Estimates from a network trained on simulations for real and hypothetical materials (not calculations):

When amorphous Co70P11C19 is calculated with ML-DFT (r2SCAN) (remark: a learned potential made the glass; the modulus is about 15% above a fully relaxed glass's), the tensile modulus is 174 GPa. We ran ML-r2SCAN+rVV10 on non-crystalline Zr₀.₃₇Hf₀.₃₅Al₀.₂₈O₁.₀₅N₀.₅₄ (remark: a learned potential made the glass) and found that its tensile modulus is 156 GPa.